According to ML-r2SCAN, Ti₃Ge₄Ru₃O₄ [Immm, orthorhombic] has a plasma frequency along the direction where it is highest of 3.9 eV.